crystal & space group & method & result \\
\hline
TbPd5Ga2 & I4/mmm & ML-r2SCAN meta-GGA & ε_2^inter(0.5 eV) 33 \\
Bi11S16 & P-4m2 & ML-r2SCAN meta-GGA & Pugh ratio (K/G) 3.0 \\
RhSbTe & P2_13 & ML-r2SCAN meta-GGA & polaronic electron mass 1.3 m_0 \\
Ge8H12CdN6O4S2 & P21/c & ML-r²SCAN+rVV10 shifted to the HSE06 gap & Abbe value 20 \\
RbRa2Ni2F9 & R3m & ML-r²SCAN+U shifted to the HSE06 gap & Abbe value 78 \\
KLi2ZrBr6 & R3 & ML-r²SCAN+U shifted to the HSE06 gap & birefringence at a wavelength of 589 nm 0.06 \\
KMg2(HPSe4)(PSe4) & P-1 & ML-r2SCAN meta-GGA & elastic modulus c13 12 GPa \\
ScAl5Fe2 & Immm & ML-r2SCAN meta-GGA & ε_2^inter(0.5 eV) 53 \\